Neural-network predictions for materials that may not exist

| Formula | Method | Remark | Formation energy [eV/atom] |
|---|---|---|---|
| Hf-In-O-N glass (cation ratio Hf:In = 88:12, N/(N+O) = 0.5) | ML-r2SCAN+rVV10 | a learned potential made the glass | -2.5 |
| aluminum lanthanum silicon oxide glass (La/(Al+La+Si) = 0.15, Si/(Al+La+Si) = 0.05) | ML-r2SCAN+rVV10 | a learned potential made the glass | -3.3 |
| Ti–Si–S glass (25 at.% Ti, 24 at.% Si and 51 at.% S) | ML-r2SCAN+rVV10 | a learned potential made the glass | -0.9 |
| Zn-In-Ga-O glass (cation ratio Zn:In:Ga = 37:35:28) | ML-r2SCAN+rVV10 | a learned potential made the glass | -1.8 |
| HfSiKSrO$_x$ glass (Hf:Si:K:Sr = 43:30:22:5) | ML-r2SCAN+rVV10 | a learned potential made the glass | -3.3 |
| amorphous Ni45B23Ta32 | ML-r2SCAN | a learned potential made the glass | -0.2 |
| amorphous Si83B13W4 oxide | ML-r2SCAN+rVV10 | a learned potential made the glass | -2.9 |
| Zn-O-N glass (N/(N+O) = 0.3) | ML-r2SCAN+rVV10 | a learned potential made the glass | -1.1 |
| CaSiPNbO$_x$ glass (Ca:Si:P:Nb = 39:30:24:7) | ML-r2SCAN+rVV10 | a learned potential made the glass | -3.0 |
| InSnNbO$_x$ glass (In:Sn:Nb = 56:33:11) | ML-r2SCAN+rVV10 | a learned potential made the glass | -1.9 |
| Ge–As–Te glass (42 at.% Ge, 15 at.% As and 43 at.% Te) | ML-r2SCAN+rVV10 | a learned potential made the glass | 0.1 |
| hafnium strontium oxide glass (Sr/(Hf+Sr) = 0.12) | ML-r2SCAN+rVV10 | a learned potential made the glass | -3.7 |
| silicon yttrium phosphorus oxide glass (Y/(Si+Y+P) = 0.09, P/(Si+Y+P) = 0.08) | ML-r2SCAN+rVV10 | a learned potential made the glass | -3.0 |
| Ni–Ti–Ta–N glass (75 at.% Ni, 12 at.% Ti, 10 at.% Ta and 3 at.% N) | ML-r2SCAN | a learned potential made the glass | -0.2 |
| GeInO$_x$ glass (Ge:In = 66:34) | ML-r2SCAN+rVV10 | a learned potential made the glass | -1.7 |
| non-crystalline Fe–Co–Ta–B (61 at.% Fe, 28 at.% Co, 4 at.% Ta and 7 at.% B) | ML-r2SCAN | a learned potential made the glass | 0.1 |